ML-r2SCAN meta-GGA predicts that the amorphous SiO₂/HfO₂ interface modified by an oxide layer of 75 at.% V and 25 at.% Nb on a cation basis (remark: a learned potential made the glass; this method failed a lab check; the HfO2 is largely crystalline) has a Vth change of -0.245 V.
ML-r2SCAN meta-GGA gives monoclinic yttrium orthoarsenate(111) surface in P2₁/c, #14 a surface energy σ of 0.79 J m⁻².
ML-r²SCAN+rVV10 gives rhombohedral Sb₃As₂ in R3̄m, #166 a shear modulus G of 28.7 GPa.
ML-r²SCAN with HSE06 band edges predicts that the Hf₂Ni/diamond(111) contact (remark: this method failed a lab check) has a ΦBn of 4.14 eV.
ML-r²SCAN+rVV10 with HSE06 band edges gives tetragonal PtS(101) on top of rhombohedral RbTmO₂(0001) (remark: 4f levels left out) a valence band offset ΔEv (positive if lower in the substrate) of -0.41 eV.
ML-r²SCAN+rVV10 predicts that TiSi₂(111) [Fddd] grown on monoclinic YTaO₄(111̄) (remark: this method failed a lab check) has a W_sep of 0.81 J m⁻².
ML-r²SCAN with HSE06's shift predicts that a-Se-Ga-Ge (25 at.% Ga and 6 at.% Ge, balance Se) (remark: a learned potential made the glass; this method failed a lab check) has a predicted E_Tauc of 1.49 eV.
ML-r²SCAN with hybrid band edges predicts that the 4H-SiC/a-Dy₀.₇Ga₀.₃O₁.₀₉N₀.₂₇ interface (remark: a learned potential made the glass; this method failed a lab check; 4f levels left out) has a CBO (barrier for electrons) of -0.24 eV.
ML-r2SCAN meta-GGA gives Cs2KNaHf2O6 in R3m a mh* of 3.08 mₑ.
ML-r2SCAN meta-GGA predicts that Y10Ga4P11 in C2/m has a formation enthalpy of -1.45 eV/atom.
ML-r2SCAN meta-GGA gives hexagonal HfCo₆As₄ in P6̄m2, #187 a bulk modulus of 180 GPa.
ML-r2SCAN meta-GGA predicts that triclinic lithamide in P1, #1 has an electron effective mass of 0.58 mₑ.